Estimates, from a fitted model

# ML-estimated direct gap [eV]; ML-estimated Debye temperature Θ_D [K]
P2S8Sr3 is 3.7, 275
Y3Cu3Sb4 is 0.68, 306
CaCo3Mn4O12 is 1.7, 620
Cl3O12Tb is 7.6, 290
Si0.99Tl0.01 (Fd-3m) is 1.9, 585
Nd2S4Zn is 2.6, 286
Cs2AgBiBr1.32I4.68 is 2.1, 120
Sn0.97In0.03S is 1.3, 219